Machine-learning estimates, not calculations

formula & symmetry & system & theory & remark & result \\
\hline
GaN & P63mc & Ti migration by the interstitial mechanism, wurtzite, charge +4 & ML-r²SCAN & - & migration barrier 1.73 eV \\
4H-silicon carbide & P6$_{3}$mc & Be$_{i}$–Se$_{C}$ complex & surrogate HSE06 & shallow levels aren't counted & (4+/2+) defect level above the top of the valence band 0.9 eV \\
wurtzite AlN & P63mc & Mn on Al's site next to Zn on Al's site & surrogate HSE06 & shallow levels aren't counted & (+/0) defect level above the top of the valence band 1.1 eV \\
β-Si3N4 & P63/m & C on N's site next to Zr on Si's site & surrogate HSE06 & shallow levels aren't counted & (0/-) defect level above the top of the valence band 1.87 eV \\
zinc oxide & - & Sc$_{Zn}$–Li$_{Zn}$ complex & ML-estimated HSE06 & - & E$_{b}$ (Li$_{Zn}^{-}$ + Sc$_{Zn}^{+}$ → (Li$_{Zn}$-Sc$_{Zn}$)$^{0}$, energy released on pairing) 0.59 eV \\
HfO2 & Pca21 & Ta on Hf's site next to Ti on Hf's site & ML-estimated HSE06 & - & E$_{b}$ (Ta$_{Hf}^{+}$ + Ti$_{Hf}^{0}$ → (Ta$_{Hf}$-Ti$_{Hf}$)$^{+}$, energy released on pairing) 0.15 eV \\
α-quartz SiO2 & P3221 & interstitial F next to interstitial N & ML-estimated HSE06 & shallow levels aren't counted & (-/2-) defect level above the top of the valence band 4.99 eV \\
germanium & - & Au$_{Ge}$–As$_{Ge}$ complex & ML-HSE06 & - & E$_{b}$ (As$_{Ge}^{+}$ + Au$_{Ge}^{2-}$ + e⁻ → (As$_{Ge}$-Au$_{Ge}$)$^{2-}$, energy released on pairing) 0.93 eV \\
hexagonal La2O3 & P-3m1 & Si on La's site next to W on La's site & surrogate HSE06 & - & E$_{b}$ (Si$_{La}^{+}$ + W$_{La}^{3+}$ → (Si$_{La}$-W$_{La}$)$^{4+}$, energy released on pairing) 0.5 eV \\
boron nitride & F$\bar{4}$3m & Li$_{B}$–C$_{N}$ complex & ML-HSE06 & - & E$_{b}$ (C$_{N}^{+}$ + Li$_{B}^{+}$ + h⁺ → (C$_{N}$-Li$_{B}$)$^{3+}$, energy released on pairing) 3.1 eV \\
HfSiO4 & I41/amd & N on O's site next to interstitial Cu & ML-predicted HSE06 & - & E$_{b}$ (N$_{O}^{+}$ + Cu$_{i}^{2+}$ → (N$_{O}$-Cu$_{i}$)$^{3+}$, energy released on pairing) -0.15 eV \\
rhombohedral LaAlO3 & R-3c & B on La's site next to interstitial Co & ML-predicted HSE06 & - & E$_{b}$ (B$_{La}^{3-}$ + Co$_{i}^{-}$ → (B$_{La}$-Co$_{i}$)$^{4-}$, energy released on pairing) 2.59 eV \\
beta-gallium oxide & C2/m & Ge$_{Ga}$–C$_{O}$ complex & estimated HSE06 & shallow levels aren't counted & (5+/+) defect level above the top of the valence band 1.95 eV \\
monoclinic ZrO2 & P21/c & Se on O's site next to Sn on Zr's site & ML-estimated HSE06 & shallow levels aren't counted & (4+/2+) defect level below the bottom of the conduction band 4.32 eV \\
rutile germanium dioxide & - & W$_{Ge}$–Sc$_{Ge}$ complex & ML-HSE06 & - & E$_{b}$ (Sc$_{Ge}^{-}$ + W$_{Ge}^{2+}$ → (Sc$_{Ge}$-W$_{Ge}$)$^{+}$, energy released on pairing) 1.16 eV \\
zircon (ZrSiO$_{4}$) & - & Mn$_{i}$–Sn$_{Si}$ complex & estimated HSE06 & - & E$_{b}$ (Sn$_{Si}^{0}$ + Mn$_{i}^{2+}$ → (Sn$_{Si}$-Mn$_{i}$)$^{2+}$, energy released on pairing) 0.29 eV \\
anatase (titanium dioxide) & - & Fe$_{i}$–C$_{Ti}$ complex & ML-estimated HSE06 & - & E$_{b}$ (C$_{Ti}^{0}$ + Fe$_{i}^{2+}$ → (C$_{Ti}$-Fe$_{i}$)$^{2+}$, energy released on pairing) 1.07 eV \\
alpha-alumina & - & P$_{Al}$–Cu$_{Al}$ complex & ML-estimated HSE06 & shallow levels aren't counted & (4-/6-) defect level above the top of the valence band 7.88 eV \\
Cu2O & Pn-3m & C on Cu's site next to Ge on Cu's site & ML-HSE06 & shallow levels aren't counted & (2+/+) defect level above the top of the valence band 0.6 eV \\
InGaZnO4 & P2/m & Fe on Zn's site next to Mn on In's site, an ordered alloy & estimated HSE06 & shallow levels aren't counted & (2+/+) defect level above the top of the valence band 0.61 eV \\
C & Fd-3m & B on C's site next to Si on C's site & surrogate HSE06 & shallow levels aren't counted & (+/0) defect level above the top of the valence band 0.29 eV \\
zinc-blende ZnS & F$\bar{4}$3m & La$_{Zn}$–As$_{S}$ complex & ML-predicted HSE06 & - & E$_{b}$ (As$_{S}^{0}$ + La$_{Zn}^{+}$ → (As$_{S}$-La$_{Zn}$)$^{+}$, energy released on pairing) 0.23 eV \\
zinc selenide & - & Al$_{Zn}$–Ag$_{Zn}$ complex & estimated HSE06 & shallow levels aren't counted & (+/0) defect level below the bottom of the conduction band 2.3 eV \\
silicon & - & Ag$_{Si}$–Ag$_{Si}$ complex & ML-predicted HSE06 & - & E$_{b}$ (neutral pair from neutral constituents, energy released on pairing) 1.71 eV \\
tetragonal rutile tin dioxide & - & Ta$_{Sn}$–La$_{Sn}$ complex & surrogate HSE06 & - & E$_{b}$ (La$_{Sn}^{0}$ + Ta$_{Sn}^{+}$ → (La$_{Sn}$-Ta$_{Sn}$)$^{+}$, energy released on pairing) 0.46 eV \\
CuAu-I ordered In$_{0.5}$Ga$_{0.5}$As & - & Va$_{Ga}$–Nb$_{Ga}$ complex, compositionally ordered alloy & ML-estimated HSE06 & - & E$_{b}$ (Nb$_{Ga}^{2+}$ + Va$_{Ga}^{2-}$ → (Nb$_{Ga}$-Va$_{Ga}$)$^{0}$, energy released on pairing) 1.32 eV \\
indium phosphide & - & I$_{i}$ migration, +1 charge state & ML-predicted r²SCAN & - & migration barrier 1.06 eV \\
cubic scandium oxide & Ia$\bar{3}$ & Co$_{i}$–Ba$_{Sc}$ complex & ML-HSE06 & - & E$_{b}$ (Ba$_{Sc}^{-}$ + Co$_{i}^{0}$ → (Ba$_{Sc}$-Co$_{i}$)$^{-}$, energy released on pairing) 0.26 eV \\
bulk 2H-tungsten diselenide & - & Si$_{i}$ migration, -2 charge state & surrogate r²SCAN & - & migration barrier 1.26 eV \\
bixbyite In2O3 & Ia-3 & Mo on In's site next to W on In's site & ML-HSE06 & - & E$_{b}$ (Mo$_{In}^{2+}$ + W$_{In}^{3+}$ → (Mo$_{In}$-W$_{In}$)$^{5+}$, energy released on pairing) -1.87 eV \\
gallium antimonide & - & La$_{i}$ migration, +3 charge state & ML-predicted HSE06 & - & migration barrier 1.37 eV \\
aluminum arsenide & - & S$_{As}$–Re$_{Al}$ complex & ML-predicted HSE06 & - & E$_{b}$ (Re$_{Al}^{-}$ + S$_{As}^{+}$ + e⁻ → (Re$_{Al}$-S$_{As}$)$^{-}$, energy released on pairing) 0.86 eV \\